Calculated results with some random noise added

compound & symmetry & system & theory & remark & result \\
\hline
zinc-blende GaAs & F-43m & Mg on Ga's site next to a vacancy of As & approximate DFT-HSE06 & v_As can rearrange into a lower defect & association energy (positive if bound) for (Mg$_\text{Ga}$-Vac$_\text{As}$)$^{-}$ from Mg$_\text{Ga}^{-}$ + Vac$_\text{As}^{0}$ 1.11 eV \\
indium gallium zinc oxide & P2/m & As$_\text{i}$ migration, ordered crystalline, q = +3 & approximate DFT-r2SCAN & - & energy barrier for migration along [0 1 0] 1.27 eV \\
monoclinic zirconium(IV) oxide & P2$_{1}$/c & Mg$_\text{Zr}$–Al$_\text{Zr}$ center & approximate DFT-HSE06 & the host may rearrange around Al_Zr–Mg_Zr(0); the host may rearrange around Al_Zr–Mg_Zr(-1) & charge-state transition level (0/−) referenced to the VBM 1 eV \\
h-BN & P63/mmc & vacancy of B next to interstitial H & approximate DFT-HSE06 & v_B can rearrange into a lower defect & association energy (positive if bound) for Fermi energy at mid-gap 4.88 eV \\